# Values estimated by a neural network

Ca5N2Se2 in C2/m by ML-DFT (r2SCAN) -> mh 1.6 mₑ
Rb2KAuO2 in Pnnm, point defect C_O, in the growth that favours it most by ML-r2SCAN with HSE06 band edges (remark: further charges may be stable) -> defect formation energy at mid-gap 7.3 eV
GaSiSe (10-10) in P63mc by ML-DFT (r2SCAN) -> ionization potential 5.3 eV
a-Sb19Se59Si22 by an ML model of a learned potential -> density ρ 3.9 g/cm^3
Ca2Zr7O16 in R-3, calcium vacancy migration, ion charge: 2, path: the easiest by ML-r2SCAN on a learned potential's paths -> migration barrier Em 1.4 eV
C18H16N2O6 in P-1 by ML-hybrid DFT (HSE06) -> ε_inf 3.0
Fm-3m KH(100) on Fm-3m RbF(100) by ML-r2SCAN+rVV10 with HSE06 band edges -> band offset VBM(KH) − VBM(RbF) 3.6 eV
CaAuAl6 in P4/mmm by ML-DFT (r2SCAN) -> formation energy from the elements -0.3 eV/atom
Cs2WCl4F2 in C2/m by ML-r2SCAN+U+rVV10 -> electron effective mass m* 29 mₑ
BaLa2O3 in P-3m1 by ML-DFT (r2SCAN) -> resistivity ρ at 300 K 44 μΩ·cm
a-Sn0.62Al0.29Nb0.09O1.9 by ML-DFT (r2SCAN) (remark: a learned potential made the glass) -> εs 14
Fr5TlBr6 in C2/m by ML-r2SCAN+rVV10 -> predicted band gap Eg 4.3 eV
Ca5Sn2As6 in Pbam, point defect S_As by an ML model of the study of a defect (r2SCAN+rVV10, against HSE06's band edges) (remark: further charges may be stable) -> mid-gap defect formation energy in the most favourable chemical-potential limit 1.0 eV
TbLuVBr8 in P42/m by ML-r2SCAN+U+rVV10 -> electron effective mass m* 4 mₑ
Cu2HgSiTe3S in Cm, at 300 K by ML-DFT (r2SCAN) -> monoisotopic lattice thermal conductivity 1.3 W/(m·K)
AlxGa1−xSb (x = 0.9375)–GaAs1−xSbx (x = 0.9375) heterointerface (substrate: InP(001)) by ML-HSE06 + SOC (remark: this method failed a lab check) -> band offset CBM(GaAs0.0625Sb0.9375) − CBM(Al0.9375Ga0.0625Sb) 0.0 eV
Fr4CsBr5 in Immm by ML-r2SCAN+rVV10 -> electron effective mass m* 0.4 mₑ
Mo5S16 in P1, (01-1) surface by ML-r2SCAN+rVV10 -> ionization potential 5.5 eV
crystalline CrNi on top of Al2O3 by ML-DFT (r2SCAN) (remark: a learned potential made the glass) -> unrelaxed work of separation 2.4 J/m^2
film of MoN on diamond(001) by ML-DFT (r2SCAN) -> interfacial energy γ 1.0 J/m^2
Y2MgTa7Mn7Co14 (001) in Cmmm by ML-DFT (r2SCAN) -> WF 3.6 eV
Sr2CaMg2VF12 in P21/c by ML-r2SCAN+U and HSE06 -> ε_inf 2.1
SnCl2F2 in P-1, point defect V_F by ML-hybrid DFT (HSE06) (remark: further charges may be stable) -> (+1/0) CTL above the VBM 3.0 eV
PtIrHf5 (201) in P4/mmm by ML-DFT (r2SCAN) -> WF 3.8 eV
GeVO4 (001) in P-1 by ML-r2SCAN+U+rVV10 -> ionization potential 6.6 eV
Y2O3(110)/YN(100) heterojunction by ML-r2SCAN+rVV10 with HSE06 band edges -> band offset VBM(Y2O3) − VBM(YN) -2.7 eV
Al3Ca on top of SiO2 by ML-DFT (r2SCAN) (remark: a learned potential made the glass; this method failed a lab check) -> gate electrode EWF 3.1 eV
Nb2C in Pbcn, (121) surface by ML-DFT (LDA) -> WF 4.4 eV
C22H26CdN8O6 in P-1, at 300 K by ML-r2SCAN+U -> monoisotopic lattice thermal conductivity 1.3 W/(m·K)
Er2MoO6 in P31c by ML-DFT (r2SCAN) -> static relative permittivity 17
KBr(110)/MnS(100) heterojunction by ML-r2SCAN+rVV10 with HSE06 band edges -> band offset VBM(KBr) − VBM(MnS) -2.3 eV
AlGaN2(010) [wurtzite (10-10)] contacted by Pt(111), fit 2 by ML-r2SCAN+rVV10 with HSE06 band edges (remark: this method failed a lab check) -> n-type barrier height 2.5 eV